Every entry in this file is a machine-learned estimate of what the listed functional would return, not a calculated or measured result. Some random noise has been added.

The table lists the surrogate r2SCAN interface segregation energy for As at a site normally held by Si at the buried interface of Ti5Sn3-covered Si(111) (remark: an idealized interface) as -1.1 eV.
Using surrogate HSE06, we find that the defect binding energy (pair and separate parts all uncharged, positive means bound) for a pair of adjacent defects in SiGe, ordered as zinc blende (the real alloy is random) comprising an interstitial Cu atom and Ru occupying one Ge site is about 1.57 eV.
Surrogate HSE06 predicts the defect binding energy (pair and separate parts all uncharged, positive means bound) for a complex of the O-on-Se substitution and one O atom in an interstitial position at nearest-neighbour separation in zinc-blende ZnSe to be 0.7 eV.
Next is a pair of adjacent defects in silicon comprising one Cr atom in an interstitial position and Y on a host lattice site, where surrogate HSE06 puts the pair binding strength (energy by which the neutral pair lies below its separate neutral constituents) at about 2.2 eV.
Method: surrogate r2SCAN; property: interfacial segregation energy (energy at the preferred interface site, taking the semiconductor interior as zero); structure: the Mg-on-Ge substitution at the buried interface of Ni2P (relaxed from COD 1537576)-covered Ge(111) (remark: an idealized interface); value: about -1.5 eV.
For a system consisting of an interface holding 5.8 atoms/nm² of B between Cu(001) and N-ended TaN(0001) (tungsten carbide structure) (remark: not checked against measurements), the surrogate r2SCAN work of separation (relaxed separated slabs minus the joined interface, per unit area, with the impurity on its preferred side) is 1.32 J/m2.
Going by surrogate HSE06, the defect-pair binding energy for interstitial Cu paired with Na substituting for Ge at nearest-neighbour distance in SiGe (remark: all defects neutral) should be 2.7 eV.
For a vacancy with one N and two In on neighbouring lattice sites in silicon, we find the surrogate HSE06 total binding energy (neutral cluster relative to all its separate neutral parts, positive if bound) to be 5.6 eV.
If surrogate r2SCAN is used for B on a host lattice site at an interface site in the VIr (relaxed from COD 2310206)/Si(001) stack (remark: an idealized interface), the resulting interfacial segregation energy is -1.0 eV.
For the complex binding energy (sum of the two neutral formation energies minus that of the neutral pair) of a defect pair in Si with Zr substituting for Si next to one Ti atom in an interstitial position, surrogate HSE06 yields 1.34 eV.
Next is a defect pair in Ge (Fd-3m) with one Nb atom in place of a host Ge atom next to a substitutional Mo atom, where surrogate HSE06 puts the defect binding energy (pair and separate parts all uncharged, positive means bound) at 1.4 eV.
The value we adopt for the surrogate r2SCAN minimum segregation energy (interface minus semiconductor interior, at the most favourable site) of the O interstitial located at the Ge(111)/ZrGe boundary (remark: an idealized interface) is about -1.5 eV.
Within surrogate r2SCAN, the relaxed adhesion energy (work per area to split the interface, minimized over which surface keeps the impurity) for an interface holding 1.1e15 C atoms per square centimetre between Au(001) and β-gallia-type Ga2O3(010) (remark: not checked against measurements) comes to 0.0 J/m².
Checked the surrogate HSE06 binding energy (cost of moving the two defects far apart, all species neutral) for an interstitial H atom and a substitutional Cr atom on neighbouring sites in Si and got about 2.39 eV.
With the surrogate r2SCAN functional, the bulk-to-interface segregation energy for a substitutional Te atom at the Pd/Si(110) interface (remark: an idealized interface) works out to -1.91 eV.
Method: surrogate HSE06; property: neutral-state binding energy; structure: SiGe (F-43m) with Zn occupying one Ge site sitting right next to interstitial O; value: 0.94 eV.
System: a defect pair in SiGe, ordered as zinc blende (the real alloy is random) with an interstitial Na atom next to Mn on the Ge sublattice; functional: surrogate HSE06; binding energy (separated minus paired, all defects neutral): about 1.6 eV.
Applied to a pair of adjacent defects in GaSb comprising one Co atom in an interstitial position and an interstitial S atom (remark: all defects neutral), surrogate HSE06 gives the pair binding energy as 1.2 eV.
